According to ML-r²SCAN+rVV10, triclinic Mg₂NbVO₇ (P1̄) has a modulus of elasticity in shear of 54 GPa.
At the ML-r2SCAN level, hexagonal O₅In (P6̄2m) shows a modulus of elasticity in shear of 17 GPa.
According to ML-r2SCAN, orthorhombic CsSrBiWO₆ (Pna2₁) has a modulus of elasticity in shear of 18 GPa.
According to ML-r²SCAN+U, triclinic Sr₂CrNpO₆ (P1̄) has a modulus of elasticity in shear of 67 GPa.
According to ML-r2SCAN, rhombohedral Ra₂Mg(BO₃)₂ (R3̄m) has a modulus of elasticity in shear of 42 GPa.
At the ML-r2SCAN level, rhombohedral CaY₂ReIrH₁₂ (R3m) shows a modulus of elasticity in shear of 41 GPa.
At the ML-r2SCAN level, TiMn3Al2 (Imma) shows a modulus of elasticity in shear of 68 GPa.
According to ML-r2SCAN, triclinic Mg₂TiSbO₅N (P1) has a modulus of elasticity in shear of 87 GPa.
According to ML-r2SCAN, triclinic AlB₈ (P1̄) has a modulus of elasticity in shear of 163 GPa.
According to ML-r2SCAN, Zr4ZnC2Sb (P-6m2) has a modulus of elasticity in shear of 66 GPa.
At the ML-r²SCAN+rVV10 level, monoclinic Sr₂Ca₃La₂Ag₂Te₉ (Cm) shows a modulus of elasticity in shear of 20 GPa.
According to ML-r2SCAN, monoclinic AcVO₄ (P2₁/c) has a modulus of elasticity in shear of 40 GPa.
According to ML-r2SCAN, Y28Zn2Ga23Ag7Au5 (I-4) has a modulus of elasticity in shear of 40 GPa.
At the ML-r2SCAN level, Ni3Se4S2 (Pnnm) shows a modulus of elasticity in shear of 51 GPa.
According to ML-r²SCAN+U, triclinic LaY₈Mn₇O₂₄ (P1̄) has a modulus of elasticity in shear of 71 GPa.
At the ML-r2SCAN level, tetragonal Mg₅ZnSb₄ (I4̄m2) shows a modulus of elasticity in shear of 20 GPa.